At the ML-r2SCAN level, trigonal ZrZnTeO6 [P-31c] shows a vibrational free energy (100 K) of 67 meV/atom.